Estimates, from a fitted model

For each compound: ML-estimated formation enthalpy [eV per atom]; ML-estimated elastic modulus [gigapascals]
PrOF -4.16, 150
SnMg -0.20, 43
N5Si3 -0.94, 541
AuI3 -0.06, 18
iridium tetrafluoride -1.48, 43
CdBi₂ 0.00, 34
Sn2PtSe4 -0.50, 55
Na₄HgBr₆ -1.46, 19